Machine-learning estimates, not calculations

Nb5Si3(100)/WB(001) | ML-predicted r²SCAN+rVV10 | work of separation per unit area 4.1 J m-2
Fd-3m Ti2C(100) on Pm-3m TaIr3(100) | ML-predicted r²SCAN+rVV10 | work of separation per unit area 4.83 J m-2
Fm-3m Au(111) on P63/mmc MgMoN2(10-10) | ML-predicted r²SCAN+rVV10 (remark: this method failed a lab check: work of separation) | work of separation per unit area 1.76 J m-2
Pt3Si(10-1)/Ta4AlC3(0001) | ML-predicted r²SCAN+rVV10 | work of separation per unit area 4.56 J m-2
IrSi(011)/BaMoO4(101) | ML-predicted r²SCAN+rVV10 (remark: this method failed a lab check: work of separation) | work of separation per unit area 0.88 J m-2
I4/mcm TlInTe2(110) on I-42d AgInS2(110) | ML-predicted r²SCAN+rVV10 | work of separation per unit area 0.86 J m-2
MoSi2(110)/NbB(010) | ML-predicted r²SCAN+rVV10 | work of separation per unit area 4.59 J m-2
ZrGe2(021)/Ti3AlN(110) | ML-predicted r²SCAN+rVV10 | work of separation per unit area 3.79 J m-2
InGaAs2(001) [zincblende (100)]/ThCl4(001) | ML-predicted r²SCAN+rVV10 | work of separation per unit area 0.32 J m-2
NdSb(100)/BaMg2As2(10-11) | ML-predicted r²SCAN+rVV10 (remark: this method failed a lab check: work of separation) | work of separation per unit area 0.77 J m-2
PtGe2(010)/WO3(001) | ML-predicted r²SCAN+rVV10 (remark: this method failed a lab check: work of separation) | work of separation per unit area 0.62 J m-2
Ru2Si(100)/ZrSi2(021) | ML-predicted r²SCAN+rVV10 | work of separation per unit area 4.6 J m-2